Compound  Symmetry  Case  Functional  Result
Ga2InAlMgO7  Cm, no. 8  -  ML-DFT-r2SCAN  specific isochoric heat capacity c_v at T = 298 K 0.52 J/(g K)
GaSc4GeC2  P-6m2, no. 187  -  ML-DFT-r2SCAN  sound velocity v_T (shear mode) 4.1 km s⁻¹
Au2RuTe3  C2/c  -  ML-r²SCAN+rVV10  density of states at the Fermi level 0.35 per eV per atom
AuPtCu2  Pmmn, no. 59  -  ML-DFT-r2SCAN  Im ε_inter at ħω = 1.25 eV 24
Rb2BeCl4  Pnma  -  ML-r²SCAN+rVV10 shifted to the HSE06 gap  long-wavelength birefringence 0.007
Bi2Ge3O9  P63/m, no. 176  O-site C (C_O)  ML-r²SCAN, against HSE06's band edges  trap depth of the deepest defect level, relative to the nearest band edge 2.1 eV
iron(III) oxide(100) surface  Pbcn, no. 60  -  ML-r²SCAN+U  energy of filled surface states above the top of the valence band 0.21 eV
Cs2K3Cd5F15  Pm-3m  -  ML-DFT-r2SCAN  max. phononic bandgap width 29 1/cm
Rb10SnGeAs6  P-31m  -  ML-DFT-HSE06  estimated E_gap with SO coupling 0.9 eV
Eu3Mn4Si7SbRh8  P4/mmm, no. 123  -  ML-DFT-r2SCAN  CIELAB lightness L* 75
C7Sr5Cl2O2Re  P21/m, no. 11  -  ML-r²SCAN+rVV10  elastic stiffness constant C12 38 GPa
RuCrIO6  P-31c, no. 163  -  ML-r²SCAN+U  m_e* in the ab plane 2.7 m_e